- triclinic C15H10Si2O [P-1, triclinic]: ML-r2SCAN+rVV10 valence-band hole effective mass 7.3 m_e
- monoclinic Fe8Mn7LuO24 [P2, monoclinic]: ML-r2SCAN+U valence-band hole effective mass 4.5 m_e
- hexagonal Ta3K3Ge2O13 [P-62m, hexagonal]: ML-DFT (r2SCAN) valence-band hole effective mass 5.5 m_e
- orthorhombic Ag2GeTe2Se [Cmc21, orthorhombic]: ML-r2SCAN+rVV10, averaged at 300 K direction-averaged hole mass 0.70 m_e
- hexagonal Mg2Sr2GeSi [P-6m2, hexagonal]: ML-DFT (r2SCAN) valence-band hole effective mass 0.287 m_e
- monoclinic C3H10HgI3N [P21/c, monoclinic]: ML-r2SCAN+rVV10 valence-band hole effective mass 1.96 m_e
- tetragonal Nb3AgBa2O10 [I-4m2, tetragonal]: ML-DFT (r2SCAN) valence-band hole effective mass 3.4 m_e
- orthorhombic WCaRa2N4 [Pmmn, orthorhombic]: ML-DFT (r2SCAN) valence-band hole effective mass 1.66 m_e
- Cs2NaCrH6 [P-3m1]: ML-DFT (r2SCAN) valence-band hole effective mass 41 m_e
- tetragonal Rb4H2Se [I-42d, tetragonal]: ML-r2SCAN+rVV10 valence-band hole effective mass 8.2 m_e
- trigonal CeLi2NaSb2 [P-3m1, trigonal]: ML-DFT (r2SCAN) valence-band hole effective mass 1.43 m_e
- orthorhombic BaGe2NbN5 [Cmce, orthorhombic]: ML-DFT (r2SCAN) valence-band hole effective mass 1.58 m_e